Surrogate-model predictions

Crystal & Space group & System & Method & Result \\
\hline
4H-CSi & - & N$_{\mathrm{C}}$-Zn$_{\mathrm{C}}$ associate & ML-predicted HSE06 & E$_b$ for N$_{\mathrm{C}}$ (q = +1) + Zn$_{\mathrm{C}}$ (q = +1) ⇌ (N$_{\mathrm{C}}$–Zn$_{\mathrm{C}}$) (q = +2) (positive if bound) 0.04 eV \\
wurtzite AlN & P63mc & Se on N's site next to Zn on Al's site & ML-predicted HSE06 & E$_b$ for neutral pair from neutral constituents (positive if bound) 5.48 eV \\
β-Ga$_2$O$_3$ & No. 12 & In$_{\mathrm{Ga}}$-Zn$_{\mathrm{Ga}}$ associate & ML-estimated HSE06 & E$_b$ for neutral pair from neutral constituents (positive if bound) 0.03 eV \\
tetragonal GeO$_2$ & - & Cl$_{\mathrm{O}}$-N$_{\mathrm{O}}$ associate & ML-estimated HSE06 & E$_b$ for Cl$_{\mathrm{O}}$ (q = +1) + N$_{\mathrm{O}}$ (q = 0) ⇌ (Cl$_{\mathrm{O}}$–N$_{\mathrm{O}}$) (q = +1) (positive if bound) 0.13 eV \\
Ge & - & Ru$_{\mathrm{Ge}}$-Cr$_{\mathrm{i}}$ associate & estimated HSE06 & E$_b$ for Ru$_{\mathrm{Ge}}$ (q = +1) + Cr$_{\mathrm{i}}$ (q = +1) ⇌ (Ru$_{\mathrm{Ge}}$–Cr$_{\mathrm{i}}$) (q = +2) (positive if bound) 0.51 eV \\
Si2N2O & Cmc21 & O on N's site next to S on N's site & ML-estimated HSE06 & E$_b$ for O$_{\mathrm{N}}$ (q = -1) + S$_{\mathrm{N}}$ (q = -1) ⇌ (O$_{\mathrm{N}}$–S$_{\mathrm{N}}$) (q = -2) (positive if bound) 0.61 eV \\
wurtzite GaN & P63mc & Ba on Ga's site next to Ge on Ga's site & ML-predicted HSE06 & E$_b$ for neutral pair from neutral constituents (positive if bound) 2.81 eV \\
HfO2 & Pca21 & Re on Hf's site next to interstitial Li & estimated HSE06 & E$_b$ for Re$_{\mathrm{Hf}}$ (q = 0) + Li$_{\mathrm{i}}$ (q = +1) ⇌ (Re$_{\mathrm{Hf}}$–Li$_{\mathrm{i}}$) (q = +1) (positive if bound) 0.21 eV \\
θ-Al$_2$O$_3$ & - & Cl$_{\mathrm{O}}$-Mg$_{\mathrm{Al}}$ associate & estimated HSE06 & E$_b$ for Cl$_{\mathrm{O}}$ (q = +1) + Mg$_{\mathrm{Al}}$ (q = 0) ⇌ (Cl$_{\mathrm{O}}$–Mg$_{\mathrm{Al}}$) (q = +1) (positive if bound) 0.64 eV \\
2H-S$_2$W & No. 194 & Mo$_{\mathrm{W}}$-K$_{\mathrm{i}}$ associate & ML-estimated HSE06 & E$_b$ for Mo$_{\mathrm{W}}$ (q = 0) + K$_{\mathrm{i}}$ (q = +1) ⇌ (Mo$_{\mathrm{W}}$–K$_{\mathrm{i}}$) (q = +1) (positive if bound) -0.07 eV \\
beta-Si3N4 & P63/m & Sb on Si's site next to Si on N's site & estimated HSE06 & E$_b$ for p-type limit, E$_F$ = E$_v$ (positive if bound) 0.59 eV \\
rutile O$_2$Ti & No. 136 & Si$_{\mathrm{O}}$-W$_{\mathrm{Ti}}$ associate & ML-estimated HSE06 & E$_b$ for Si$_{\mathrm{O}}$ (q = -1) + W$_{\mathrm{Ti}}$ (q = -1) ⇌ (Si$_{\mathrm{O}}$–W$_{\mathrm{Ti}}$) (q = -2) (positive if bound) 0.74 eV \\
2H-MoS$_2$ & - & N$_{\mathrm{S}}$-v$_{\mathrm{Mo}}$ associate & ML-HSE06 & E$_b$ for neutral pair from neutral constituents (positive if bound) 0.45 eV \\
Si & - & Ag$_{\mathrm{Si}}$-Ru$_{\mathrm{Si}}$ associate & surrogate HSE06 & E$_b$ for E$_F$ = E$_v$ + E$_g$/2 (positive if bound) 1.82 eV \\
AsGa & - & Se$_{\mathrm{As}}$-Ni$_{\mathrm{i}}$ associate & estimated HSE06 & E$_b$ for neutral pair from neutral constituents (positive if bound) 0.04 eV \\
InP & - & P$_{\mathrm{In}}$-Li$_{\mathrm{i}}$ associate & ML-estimated HSE06 & E$_b$ for P$_{\mathrm{In}}$ (q = 0) + Li$_{\mathrm{i}}$ (q = +1) ⇌ (P$_{\mathrm{In}}$–Li$_{\mathrm{i}}$) (q = +1) (positive if bound) 0.46 eV \\